Approximate values from a learned model for possibly hypothetical materials:

With ML-r²SCAN+rVV10, we obtain for melt-quenched amorphous As$_{28}$Sb$_9$Se$_{28}$Te$_{35}$ (remark: a learned potential made the glass) a ΔE$_{form}$ of 0.02 eV per atom.
Calculations on melt-quenched amorphous B$_{40}$Co$_{14}$Fe$_{37}$Ta$_9$ with ML-r2SCAN (remark: a learned potential made the glass) yield a ΔE$_{form}$ of -0.08 eV per atom.
With ML-r²SCAN+rVV10, we obtain for melt-quenched amorphous Zr$_{0.51}$Y$_{0.28}$Al$_{0.21}$O$_{1.755}$ (remark: a learned potential made the glass) a ΔE$_{form}$ of -3.65 eV per atom.
With ML-r²SCAN+rVV10, we obtain for melt-quenched amorphous Ga$_{0.53}$Zn$_{0.41}$In$_{0.06}$O$_{1.295}$ (remark: a learned potential made the glass) a ΔE$_{form}$ of -1.83 eV per atom.
With ML-r²SCAN+rVV10, we obtain for melt-quenched amorphous Si$_{0.53}$Ba$_{0.27}$Ti$_{0.2}$O$_{1.73}$ (remark: a learned potential made the glass) a ΔE$_{form}$ of -3.18 eV per atom.
With ML-r²SCAN+rVV10, we obtain for melt-quenched amorphous Zr$_{0.39}$Ge$_{0.24}$La$_{0.23}$Ti$_{0.14}$O$_{1.885}$ (remark: a learned potential made the glass) a ΔE$_{form}$ of -3.20 eV per atom.
Calculations on melt-quenched amorphous Si$_{0.33}$Hf$_{0.3}$Nb$_{0.23}$Zr$_{0.14}$O$_{2.115}$ with ML-r²SCAN+rVV10 (remark: a learned potential made the glass) yield a ΔE$_{form}$ of -3.22 eV per atom.
Calculations on melt-quenched amorphous Al$_{0.76}$Si$_{0.13}$K$_{0.11}$O$_{1.455}$ with ML-r²SCAN+rVV10 (remark: a learned potential made the glass) yield a ΔE$_{form}$ of -3.12 eV per atom.
Calculations on melt-quenched amorphous Hf$_{0.6}$La$_{0.35}$Mg$_{0.05}$O$_{1.775}$ with ML-r²SCAN+rVV10 (remark: a learned potential made the glass) yield a ΔE$_{form}$ of -3.74 eV per atom.
With ML-r²SCAN+rVV10, we obtain for melt-quenched amorphous Sr$_{0.89}$Ge$_{0.11}$O$_{1.11}$ (remark: a learned potential made the glass) a ΔE$_{form}$ of -2.84 eV per atom.
With ML-r²SCAN+rVV10, we obtain for melt-quenched amorphous Ti$_{0.74}$Al$_{0.2}$Hf$_{0.06}$O$_x$N$_y$ (N/(N+O) = 0.25) (remark: a learned potential made the glass) a ΔE$_{form}$ of -2.84 eV per atom.
With ML-r2SCAN, we obtain for a-B$_{19}$Co$_{19}$Fe$_{46}$Ge$_{16}$ (remark: a learned potential made the glass) a ΔE$_{form}$ of 0.02 eV per atom.
With ML-r²SCAN+rVV10, we obtain for melt-quenched amorphous Ga$_8$Ge$_{12}$Te$_{80}$ (remark: a learned potential made the glass) a ΔE$_{form}$ of 0.01 eV per atom.
With ML-r²SCAN+rVV10, we obtain for melt-quenched amorphous Ta$_{0.62}$B$_{0.38}$O$_{2.12}$ (remark: a learned potential made the glass) a ΔE$_{form}$ of -2.84 eV per atom.
Calculations on melt-quenched amorphous Al$_{0.87}$Y$_{0.06}$P$_{0.04}$W$_{0.03}$O$_{1.585}$ with ML-r²SCAN+rVV10 (remark: a learned potential made the glass) yield a ΔE$_{form}$ of -3.19 eV per atom.
Calculations on amorphous Si74Co26 oxynitride with 64% N with ML-r²SCAN+rVV10 (remark: a learned potential made the glass) yield a ΔE$_{form}$ of -1.49 eV per atom.
Calculations on melt-quenched amorphous Si$_{0.53}$Ta$_{0.25}$Al$_{0.22}$O$_x$N$_y$ (N/(N+O) = 0.47) with ML-r²SCAN+rVV10 (remark: a learned potential made the glass) yield a ΔE$_{form}$ of -2.08 eV per atom.
With ML-r²SCAN+rVV10, we obtain for melt-quenched amorphous Al$_{0.53}$Hf$_{0.47}$O$_x$N$_y$ (N/(N+O) = 0.19) (remark: a learned potential made the glass) a ΔE$_{form}$ of -3.06 eV per atom.
Calculations on melt-quenched amorphous Sb$_5$Se$_9$Te$_{86}$ with ML-r²SCAN+rVV10 (remark: a learned potential made the glass) yield a ΔE$_{form}$ of 0.10 eV per atom.
With ML-r²SCAN+rVV10, we obtain for melt-quenched amorphous Hf$_{0.38}$Mg$_{0.3}$Si$_{0.25}$Ti$_{0.07}$O$_{1.7}$ (remark: a learned potential made the glass) a ΔE$_{form}$ of -3.31 eV per atom.
Calculations on amorphous Pt49N29Nb22 oxide with ML-r²SCAN+rVV10 (remark: a learned potential made the glass) yield a ΔE$_{form}$ of -1.58 eV per atom.
With ML-r²SCAN+rVV10, we obtain for melt-quenched amorphous Ge$_{0.63}$Zn$_{0.37}$O$_{1.63}$ (remark: a learned potential made the glass) a ΔE$_{form}$ of -1.69 eV per atom.
Calculations on melt-quenched amorphous La$_{0.49}$Al$_{0.29}$W$_{0.22}$O$_{1.83}$ with ML-r²SCAN+rVV10 (remark: a learned potential made the glass) yield a ΔE$_{form}$ of -3.26 eV per atom.
With ML-r2SCAN, we obtain for a-B$_{10}$Co$_{26}$Y$_{64}$ (remark: a learned potential made the glass) a ΔE$_{form}$ of 0.03 eV per atom.
With ML-r²SCAN+rVV10, we obtain for amorphous La51Ti35W14 oxide (remark: a learned potential made the glass) a ΔE$_{form}$ of -3.43 eV per atom.
With ML-r2SCAN, we obtain for a-B$_{15}$Cu$_4$Fe$_{62}$Mo$_{19}$ (remark: a learned potential made the glass) a ΔE$_{form}$ of 0.15 eV per atom.
With ML-r²SCAN+rVV10, we obtain for amorphous In53Al30W17 oxide (remark: a learned potential made the glass) a ΔE$_{form}$ of -2.29 eV per atom.
Calculations on a-Ga$_{63}$Ge$_6$Si$_{31}$ with ML-r²SCAN+rVV10 (remark: a learned potential made the glass) yield a ΔE$_{form}$ of 0.17 eV per atom.
Calculations on melt-quenched amorphous As$_{28}$Sb$_{37}$Sn$_7$Te$_{28}$ with ML-r²SCAN+rVV10 (remark: a learned potential made the glass) yield a ΔE$_{form}$ of 0.06 eV per atom.
With ML-r²SCAN+rVV10, we obtain for melt-quenched amorphous As$_{50}$Sb$_9$Sn$_{10}$Te$_{31}$ (remark: a learned potential made the glass) a ΔE$_{form}$ of 0.07 eV per atom.
Calculations on amorphous Ga79Sr6S15 with ML-r²SCAN+rVV10 (remark: a learned potential made the glass) yield a ΔE$_{form}$ of -0.19 eV per atom.
With ML-r²SCAN+rVV10, we obtain for melt-quenched amorphous Pb$_5$Se$_{35}$Te$_{60}$ (remark: a learned potential made the glass) a ΔE$_{form}$ of 0.07 eV per atom.